{"compound": "Zn(0001) on InTaO4(−111) (wolframite structure)", "method": "ML-r²SCAN+rVV10", "spacing [Å]": 2.15}